Approximate values from a learned model for materials that may not exist (not calculations).

1. K2AlCO7P (P2_1/m, monoclinic): ML-r²SCAN shear modulus 20.8 GPa
2. V26PdNi27 (Pm-3m, cubic): ML-r²SCAN shear modulus 79 GPa
3. In2ScU (R-3m, rhombohedral): ML-r2SCAN+rVV10 shear modulus 34.3 GPa
4. Al4Ga2MgGeN8 (Pm, monoclinic): ML-r2SCAN+rVV10 shear modulus 117 GPa
5. Ce2Zn2N3 (C2/m): ML-r²SCAN shear modulus 78 GPa
6. WTi12Se3 (R-3, rhombohedral): ML-r²SCAN shear modulus 55 GPa
7. SnSc3S3 (I4_132, cubic): ML-r²SCAN shear modulus 35.7 GPa
8. CuTlTe2 (P2_1/c, monoclinic): ML-r2SCAN+rVV10 shear modulus 11.8 GPa
9. CoLa15Si6Sb6 (I4/mcm, tetragonal): ML-r²SCAN shear modulus 31.2 GPa
10. ZnCu4Sr2Ge3 (Cmm2, orthorhombic): ML-r²SCAN shear modulus 39.1 GPa
11. Y3CuPRh (I4/mmm, tetragonal): ML-r²SCAN shear modulus 40.0 GPa
12. V6O7H5 (P1, triclinic): ML-r2SCAN+U shear modulus 71 GPa
13. Sc2Ta5Al8Ru2 (P-3m1): ML-r²SCAN shear modulus 96 GPa
14. Pd5La3 (P-62m, hexagonal): ML-r²SCAN shear modulus 23.2 GPa
15. AlCoCaO4 (Pnma, orthorhombic): ML-r²SCAN shear modulus 122 GPa
16. Sn2BaO3 (C2/m, monoclinic): ML-LDA shear modulus 19.2 GPa